Estimates, from a fitted model

# ML-estimated Debye temperature θ_D [K]; ML-estimated polycrystalline bulk modulus [GPa]; ML-estimated energy of formation [eV/atom]; ML-estimated heat conductivity [W/(m K)]; ML-estimated Young modulus [GPa]
Pt1 S1 Sr1 237 85 -1.40 14.7 90
YbAl 248 52 -0.41 20.7 79
Ag2 Sb1 Sc1 210 78 -0.47 22.8 76
Cu8.229Ni1.2188Pt0.4062Sn3.146 289 124 -0.12 52 128
Mg(FePb)6 222 73 0.13 6.1 94
Y3.2Ce0.8Ge3 294 74 -0.96 1.30 106
PrB4Fe (Pbam) 670 183 -0.54 12.5 337
Cu4 Nd1 Tl1 263 96 -0.22 1.57 114
Te2Pt0.9Au0.1 198 61 -0.27 8.9 79
LaPt1.35Ge2.65 268 125 -0.87 10.9 124
La4Mn2Tl0.0282In0.9118Ge4 249 69 -0.74 1.23 95
Gd0.9Yb0.1 162 31.9 -0.07 4.86 47.6
Hf1 Ta1 Ti1 174 117 -0.04 15.9 88
Cs2 Mn2 Ta2 Te12 Ti1 133 18.4 -0.63 0.61 26.1
Rh4 Si6 Tm3 382 158 -1.01 11.8 190
cubic Co2 O1 (Fd-3m) 365 168 -0.69 18.6 127
As10 Ba1 Fe4 Sn2 328 102 -0.33 1.92 143
C1 Cs1 F1 O1 155 15.6 -1.89 0.94 16.6
Na4Zr12O9 396 129 -2.18 10.9 162
SbInAu 179 72 -0.14 8.5 72
C2 Co1 Fe2 516 208 0.10 15.7 232
Gd0.4Dy0.6Mn6Ge6 (P6/mmm) 456 130 -0.32 4.41 206
Ce3 Pd3 Sb4 238 80 -1.12 1.51 106
Zr2P7Rh12 (P-6) 340 209 -0.93 3.86 216